Surrogate-model predictions

When Nb replacing a Hf atom beside In substituting for Hf in monoclinic HfO2 is calculated with ML-predicted HSE06, the energy released by the reaction In_Hf(-1) + Nb_Hf(-1) → In_Hf–Nb_Hf(-2) is -0.16 eV.
We ran ML-estimated HSE06 on the Fe_Si-V_Si pair with charge +2 in SiC (3C) and found that its energy barrier for diffusion (excluding formation) is 6.36 eV.
When the W interstitial in the 0 charge state in Al2O3 (θ-phase) is calculated with surrogate r2SCAN, the hopping barrier for long-range diffusion is 0.82 eV.